{"formula": "BaCu3Ga2", "sg": "Cmcm", "case": "(010) surface", "xc": "ML-RPBE", "COOH adsorption energy (RPBE) [eV]": -1.09}
{"formula": "La7Ga3Si8Ir3 (301) surface", "sg": "I4/mmm", "xc": "ML-r²SCAN", "E_ads(N) from r2SCAN [eV]": -1.60}
{"formula": "PdCu2Zn6 (11-21) surface", "sg": "P-62m", "xc": "ML-RPBE", "RPBE adsorption energy of C [eV]": 3.76}
{"formula": "Nb7Co6Ru6Hg2Sn7 (001) surface", "sg": "Amm2", "xc": "an ML model of the study of adsorption in HSE06 (starting from r²SCAN's structures)", "CO adsorption energy (HSE06) [eV]": -0.36}
{"formula": "UIr7 (114) surface", "sg": "I4/mmm", "xc": "an ML model of the study of adsorption in HSE06 (starting from r²SCAN's structures)", "NH3 adsorption energy (HSE06) [eV]": -1.20}
{"formula": "SmFe2B6 (011) surface", "sg": "Immm", "xc": "an ML model of the study of adsorption in HSE06 (starting from r²SCAN's structures)", "OH adsorption energy (HSE06) [eV]": -1.36}
{"formula": "VSn", "sg": "F-43m", "case": "(110) surface", "xc": "ML-BEEF-vdW, on RPBE's structures", "adsorption energy ΔE_S calculated with the BEEF-vdW functional [eV]": -2.02}
{"formula": "Zr2Ta3Ti10B5", "sg": "P42/nnm", "case": "(100) surface", "xc": "an ML model of the study of adsorption in HSE06+D4 (starting from r²SCAN's structures)", "O adsorption energy (HSE06+D4) [eV]": -3.58}